Estimates for ideal, clean interfaces

{"compound": "F-43m LiZnP(110) on Fm-3m Li2Te(111)", "method": "ML-predicted r2SCAN+rVV10", "work of separation [J/m2]": 0.57}
{"compound": "P42/mnm Ti2N(111) on P-6m2 InSe(0001)", "method": "ML-predicted r2SCAN+rVV10", "remark": "this method failed a lab check: work of separation", "work of separation [J/m2]": 2.13}